Approximate values: calculated results with some random noise added.

In approximate DFT (r2SCAN), the conduction band offset (Si0.75Ge0.25 less Si) associated with the Si0.75Ge0.25/Si(110) interface (remark: the alloy is an ordered stand-in) is about -0.1 eV.
Applied to the gallium dopant replacing silicon at film site 1, next to 2 Ti and 4 Si atoms, in sample 6 of an amorphous Ti0.50Si0.50 contact to silicon, approximate r2SCAN (Ansatz, unrelaxed, k points: 4) gives the segregation energy from the bulk as about -0.6 eV.
Approximate DFT (r2SCAN) shift of the band offsets (Al0.5Ga0.5As less GaAs) for substitutional In on the Al or Ga site at the Al0.5Ga0.5As/GaAs(001) heterointerface (0.78×10¹⁴ per cm²): about 0.0 eV.
Estimated transition level above valence band (+4/+2) for a Sr_Hf-C_O pair in ordered Hf0.5Zr0.5O2 (No. 7, an ordered alloy) (remark: C_O–Sr_Hf(+4) may not be converged; the host may rearrange around C_O–Sr_Hf(+2)) (approximate DFT (r2SCAN)): about 2.11 eV.
Note on substitutional Fe on the Ga or In site at the In0.5Ga0.5As/InP(001) heterointerface (1.43×10¹⁴ per cm²): segregation energy (from the interior of In0.5Ga0.5As) with approximate DFT (r2SCAN) is -0.10 eV.
The segregation energy (from the interior of Si0.75Ge0.25) that approximate DFT (r2SCAN) assigns to Sb substituting for Ge or Si at the Si0.75Ge0.25/Si(001) heterointerface (0.84×10¹⁴ per cm²) (remark: the alloy is an ordered stand-in) is about 0.00 eV.
The approximate r2SCAN with HSE06 band edges number for the hole barrier of the TiSi2/In2AsP(001) interface (remark: this method failed a lab check: a barrier's change between two contacts on one III–V crystal; this method failed a lab check: a barrier's change between two nitrides or other such compounds on Si or Ge) is about 1.03 eV.
Approximate r2SCAN with HSE06 band edges hole barrier for the YSi/AlAs(110) interface (remark: this method failed a lab check: a barrier's change between two contacts on one III–V crystal; this method failed a lab check: a barrier's change between two nitrides or other such compounds on Si or Ge): about 1.5 eV.
Next is the RhSi/Si(110) interface, with Au segregation (remark: this method failed its lab check), where approximate r2SCAN with HSE06 band edges puts the electron barrier at 1.23 eV.
This section concerns iridium-vacancy-assisted migration of iridium-site zinc in Ir (iridium), whose solute-vacancy binding energy (positive if they attract) in approximate DFT (r2SCAN) is about -0.03 eV.
Estimated electron barrier from the first layer into the second for the junction between AlAs0.9375Sb0.0625 and Al0.75Ga0.25As on a (001) GaAs substrate (approximate HSE06 + SOC): about 0.2 eV.
